ML-HSE06 with spin–orbit coupling gives the InₓAl₁₋ₓN (x = 0.125)/Mg₀.₃₇₅Cd₀.₁₂₅Zn₀.₅O interface, pseudomorphic on ZnO(0001) (remark: this method failed a lab check) a hole barrier from the first layer into the second layer of -0.13 eV.

ML-r2SCAN+U and HSE06 predicts that Nb6V3O11 (space group Cm) has a clamped-ion dielectric permittivity ε(∞) of 8.8.

ML-r2SCAN meta-GGA predicts that F1 O1 P1 S1 Sr1 (space group Pm, monoclinic) has a hole effective mass mp* of 1.20 m_e.

ML-r2SCAN meta-GGA predicts that Zn(IO3)2 (space group P21) has a clamped-ion dielectric permittivity ε(∞) of 3.84.

ML-HSE06 with spin–orbit coupling predicts that the GaSb/InₓGa₁₋ₓAs (x = 0.625) interface, pseudomorphic on InP(001) (remark: this method failed a lab check) has an electron barrier from the first layer into the second layer of -0.94 eV.

ML-PBE0 gives CsTcO₄ (caesium pertechnetate) (space group P2₁3, cubic) a clamped-ion dielectric permittivity ε(∞) of 2.35.

ML-r2SCANh predicts that O8 P2 Ti1 V1 (space group R3, rhombohedral) has a predicted band gap of 1.40 eV.

ML-r2SCAN+D3 gives non-crystalline Ge₉Sb₂₅S₆₆ (at.%) (remark: a learned potential made the glass) a ΔEf of -0.20 eV per atom.

ML-r2SCAN meta-GGA gives gold in iridium at 600 K a free energy of grain boundary segregation of -0.70 eV.

ML-r2SCAN meta-GGA predicts that a film of CrB on AlGaSb₂ (001) has a γ_int of 1.83 J m-2.

ML-r2SCAN with HSE06 band edges predicts that the point defect O_{F} in SrClF (strontium chloride fluoride) (space group P4/nmm, tetragonal) (remark: further charges may be stable) has a (0/-) CTL above the VBM of 2.64 eV.

ML-r2SCAN+rVV10 gives C6H8N4S (space group C2/c) (remark: without LO-TO splitting) a maximum zone-center phonon frequency (no LO-TO splitting) of 3308 1/cm.

ML-HSE06 hybrid DFT predicts that Bi1 O1 S1 (space group I4/mmm, tetragonal) has a predicted band gap of 1.11 eV.

ML-r2SCAN with hybrid band edges gives amorphous ErLuO3 on GaN (remark: a learned potential made the glass; this method failed a lab check; 4f levels left out) an electron barrier from the semiconductor into the insulator of 1.31 eV.

ML-r2SCAN meta-GGA gives O8 P2 Rb2 Ti1 (space group P4, tetragonal) a hole effective mass mp* of 7.4 m_e.

ML-HSE06 with spin–orbit coupling gives the In₀.₁₂₅Al₀.₃₁₂₅Ga₀.₅₆₂₅N/AlₓGa₁₋ₓN (x = 0.4375) interface, pseudomorphic on GaN(0001) (remark: this method failed a lab check) a hole barrier from the first layer into the second layer of 0.23 eV.